Estimates, from a fitted model

# ML-estimated energy gap [eV]; ML-estimated volume per atom V₀ [Å³ per atom]; ML-estimated thermal conductivity λ [W/(m K)]; ML-estimated high-frequency permittivity; ML-estimated hardness [GPa]
Si0.6In0.4Se2: 2.20 26.7 1.53 6.2 1.82
KSrSmTe₃: 2.27 36.4 1.28 6.0 1.20
Na₆Cu₄Ge₆O₁₉: 2.97 13.06 4.09 2.89 4.90
TlV3GeSeS6: 0.77 19.84 1.20 9.3 3.74
Ba₅Cd₃SiSe₁₀: 2.38 29.4 0.57 5.8 2.19
LiBrO₃: 5.66 13.27 1.43 3.01 2.56
BrOF (R-3m): 3.12 17.19 1.45 3.59 1.34
I₁.₉₇Cl₀.₀₃O₅: 3.30 15.71 1.32 4.53 2.28